Machine-learning estimates, not calculations

Calculations on monoclinic TiO(001) on top of bcc Ta(111) with ML-r2SCAN+rVV10 yield a work of separation of 3.21 J/m². With ML-r2SCAN+rVV10, we obtain for cubic V$_3$Ge(110) on top of cubic TiC(100) a work of separation of 3.9 J/m².